Estimated by a model fitted to DFT

surrogate r²SCAN+rVV10 run on tetragonal TaRu(101) on a rhombohedral SbI3(10-11) substrate (remark: this method failed a lab check: work of separation) finished: work of separation = 2.03 J/m²
surrogate r²SCAN+rVV10 run on cubic NdCd(110) on a cubic FeRh(111) substrate finished: work of separation = 3.02 J/m²